Machine-learning estimates.

[ML-r2SCAN] Ag(I) alloy at 550 K: grain-boundary segregation free energy ΔG_seg = -0.64 eV
[ML-r2SCAN] Co(Tl) alloy at 550 K: grain-boundary segregation free energy ΔG_seg = -0.93 eV
[ML-r2SCAN] Zr in Ni at 600 K: grain-boundary segregation free energy ΔG_seg = -1.14 eV
[ML-r2SCAN] Al(Ta) alloy at 900 K: grain-boundary segregation free energy ΔG_seg = -0.30 eV